ML-r2SCAN+rVV10 with HSE06 band edges gives Au(111)/LaScO₃(010) a Φ_Bn of 3.99 eV. ML-r2SCAN+rVV10 with HSE06 band edges gives Na(110)/PbF₂(111) a Φ_Bn of 1.06 eV. ML-r2SCAN+rVV10 with HSE06 band edges gives Cd(0001)/ZrO2-ended BaZrO₃(001) a Φ_Bn of 1.56 eV. ML-r2SCAN+rVV10 with HSE06 band edges predicts that In(101) on BP(110) (zinc blende structure) has a Φ_Bn of 1.34 eV. ML-r2SCAN+rVV10 with HSE06 band edges predicts that Pd(111)/LaGaO₃(100) has a Φ_Bn of 2.61 eV. ML-r2SCAN+rVV10 with HSE06 band edges gives Ni(001)/PbF₂(111) a Φ_Bn of 2.37 eV. ML-r2SCAN+rVV10 with HSE06 band edges gives Na(110) on ZnO(10−10) (wurtzite structure) a Φ_Bn of -0.38 eV. ML-r2SCAN+rVV10 with HSE06 band edges predicts that Pd(001)/Al-ended LiAlO₂(101) has a Φ_Bn of 3.73 eV. ML-r2SCAN+rVV10 with HSE06 band edges gives TiAl(101)/Y₂SiO₅(001) a Φ_Bn of 2.40 eV. ML-r2SCAN+rVV10 with HSE06 band edges predicts that Fe(110)/SrF₂(110) has a Φ_Bn of 3.24 eV. ML-r2SCAN+rVV10 with HSE06 band edges predicts that Ta(110)/SnO₂(110) has a Φ_Bn of -0.49 eV. ML-r2SCAN+rVV10 with HSE06 band edges predicts that CuPd(110)/Sr-ended SrHfO₃(101) has a Φ_Bn of 3.06 eV. ML-r2SCAN+rVV10 with HSE06 band edges predicts that Ga(010) on HfGeO4(001) (scheelite structure) has a Φ_Bn of 1.71 eV. ML-r2SCAN+rVV10 with HSE06 band edges predicts that CuPd(110)/SnO(001) has a Φ_Bn of -0.18 eV. ML-r2SCAN+rVV10 with HSE06 band edges gives Sn(100)/ZnTiO₃(0001) a Φ_Bn of 1.79 eV. ML-r2SCAN+rVV10 with HSE06 band edges predicts that Al₃Sc(111)/corundum-structured In₂O₃(01−12) has a Φ_Bn of -0.59 eV. ML-r2SCAN+rVV10 with HSE06 band edges gives NiAl(110)/AlF₃(01−12) a Φ_Bn of 2.06 eV. ML-r2SCAN+rVV10 with HSE06 band edges predicts that Ru(0001)/SnO₂(101) has a Φ_Bn of 0.18 eV. ML-r2SCAN+rVV10 with HSE06 band edges predicts that Ir(001) on ScPO4(100) (zircon structure) has a Φ_Bn of 2.71 eV. ML-r2SCAN+rVV10 with HSE06 band edges predicts that Ir(111)/NaTaO₃(010) has a Φ_Bn of 0.99 eV. ML-r2SCAN+rVV10 with HSE06 band edges gives Ni(111)/LaGaO₃(120) a Φ_Bn of 2.49 eV. ML-r2SCAN+rVV10 with HSE06 band edges gives In(101)/BaWO₄(101) a Φ_Bn of 2.24 eV. ML-r2SCAN+rVV10 with HSE06 band edges gives Ir(111) on Na2O(110) (antifluorite structure) a Φ_Bn of 1.22 eV. ML-r2SCAN+rVV10 with HSE06 band edges predicts that Ni(111)/LiTaO₃(11−20) has a Φ_Bn of 1.56 eV. ML-r2SCAN+rVV10 with HSE06 band edges gives Au(111)/ThO₂(111) a Φ_Bn of 3.35 eV. ML-r2SCAN+rVV10 with HSE06 band edges predicts that Rh(001) on Y2SiO5(001) (X2 oxyorthosilicate structure) has a Φ_Bn of 3.65 eV. ML-r2SCAN+rVV10 with HSE06 band edges predicts that Pd(111) on TiO2(101) (rutile structure) has a Φ_Bn of 0.84 eV. ML-r2SCAN+rVV10 with HSE06 band edges predicts that Os(0001)/diamond-structured C(111) has a Φ_Bn of 4.09 eV. ML-r2SCAN+rVV10 with HSE06 band edges gives Ru(0001)/anatase-structured TiO₂(001) a Φ_Bn of 0.42 eV. ML-r2SCAN+rVV10 with HSE06 band edges predicts that Cu(001)/CeO₂(111) has a Φ_Bn of 0.80 eV. ML-r2SCAN+rVV10 with HSE06 band edges gives Tl(0001)/WO₃(001) a Φ_Bn of 0.28 eV. ML-r2SCAN+rVV10 with HSE06 band edges predicts that Al(001)/Nb₂O₅(110) has a Φ_Bn of 0.42 eV.